Estimates, from a fitted model

For each compound: ML-estimated band gap [eV]; ML-estimated volume per atom [Å³]; ML-estimated thermal expansion coefficient [10⁻⁶ K⁻¹]; ML-estimated Debye temperature θ_D [kelvin]
V$_{2}$KF$_{7}$ is 3.85, 13.37, 15.5, 381
Cd$_{2}$SiS$_{4}$ is 3.09, 22.5, 8.4, 248
AgLi2V0.75Nb0.25S4 is 1.76, 21.9, 15.7, 232
ZnO$_{0.9}$Se$_{0.1}$ is 2.77, 12.91, 5.7, 398
Rb2In3Ag0.99Na0.01Se6 is 1.71, 31.0, 18.8, 160
GeO$_{0.4}$Se$_{0.6}$ is 1.56, 21.5, 13.2, 221
Hf0.92Zr0.08SiO4 is 7.45, 10.81, 3.2, 621
Zr$_{0.67}$SnTi$_{0.33}$Se$_{3}$ (Pnma) is 0.82, 25.4, 12.4, 199
Pb$_{2}$RbCl$_{5}$ is 4.35, 28.5, 34.3, 147
Al$_{0.05}$Ga$_{0.95}$N is 3.43, 11.47, 4.1, 634
CoAl$_{4}$SbS$_{9}$ is 1.95, 21.9, 10.6, 306
YbAs$_{2}$S$_{4}$ is 1.53, 23.2, 14.6, 218
CeMoBr0.98Ag0.02O4 is 2.33, 17.07, 12.0, 285
LiCu$_{3}$Ti$_{0.35}$Sn$_{0.65}$Te$_{4}$ is 0.78, 25.6, 12.7, 195
AsCs$_{6}$IS$_{5}$ is 2.59, 39.5, 31.8, 125
CrCuTe$_{2}$ is 0.19, 23.1, 11.7, 173
Li2Ga2GeO6 is 5.19, 11.26, 8.6, 507
Eu2P2O7 is 3.20, 13.61, 11.1, 396
Sr2B5H3S11 is 3.66, 19.51, 16.7, 266
NaSb$_{0.4}$As$_{0.6}$Te$_{2}$ is 0.69, 30.4, 27.8, 164
Mo$_{3}$Sc$_{2}$S$_{12}$ is 1.62, 23.7, 13.9, 242
CsYS$_{2}$O$_{6}$ is 5.83, 17.22, 20.0, 270
Pd$_{5}$Br$_{2}$O$_{4}$ (Ibam) is 1.09, 16.03, 11.7, 224
SrK$_{3}$Br$_{6}$ is 5.70, 36.5, 36.3, 152
Y4GaSbO9 is 4.02, 14.08, 9.3, 433
germanous chloride (Pnma) is 4.11, 25.7, 27.5, 188
BaCs$_{3}$H$_{5}$ is 4.09, 28.0, 23.3, 154
AlGdBa$_{2}$Se$_{5}$ is 2.57, 28.9, 13.2, 212
CsYb$_{0.4}$Ho$_{0.6}$ZnS$_{3}$ is 2.62, 26.3, 16.4, 217
Tl4ZnI6 is 2.99, 37.9, 30.3, 101
KP$_{2}$H$_{4}$PtO$_{8.3}$S$_{0.7}$ is 3.08, 12.35, 22.9, 302
Ga$_{2}$Se$_{1.9}$Te$_{1.1}$ is 1.95, 28.3, 9.2, 209